Q: What does ML-r2SCAN give for PtIrCa (Imma, orthorhombic)?
A: The transport spin polarization P_t is 5 %.

Task: estimate the ML-r2SCAN result for ScYTe3Se (P-1, triclinic) (at a temperature of 300 K).
Answer: κ_ph with boundary scattering for 100 nm grains 1.0 W m⁻¹ K⁻¹

Q: What does ML-HSE06 give for MnTi2Ge3Te6O24 (Cmmm, orthorhombic)?
A: The linear birefringence is 0.15.

Q: What does ML-r2SCAN give for Ag14Ni26AlLa21 (R3m, rhombohedral)?
A: The Debye temp. is 203 K.